Estimated by a model fitted to DFT

Within ML-estimated r2SCAN+rVV10, CoSi₂(111) (Fm-3m) on VIr₃(110) (Pm-3m) is found to have an interfacial work of separation of 4.42 J/m^2. P63/mmc Hf(10-10) on Fm-3m SnTe(110) was studied in ML-estimated r2SCAN+rVV10 (remark: this method failed a lab check: work of separation), where its interfacial work of separation equals 2.17 J/m^2.